Predictions of a model fitted to DFT for real and hypothetical materials (not first-principles results)

We ran ML-DD-RSH-CAM on C₂SeS (space group Immm) and found that its predicted band gap is 2.72 eV.